Approximate values from a learned model for materials that may not exist.

We ran an ML model of a learned potential on glassy Si–Ta–Y–O–N (19.7 at.% Si, 11.7 at.% Ta, 5.1 at.% Y, 38.1 at.% O and 25.4 at.% N) and found that its density is 5.03 g/cm³.
We ran ML-r2SCAN+rVV10 on trigonal RbCr3O8 (P-3, #147) and found that its hole mass is 11.9 m_e.
When LiScTe2 (R-3m) is calculated with ML-DFT (r2SCAN), the shear modulus is 23.8 GPa.
We ran ML-DFT (r2SCAN) on Nb3Au2 in contact with CdSe (0001) and found that its interface energy is 0.31 J/m².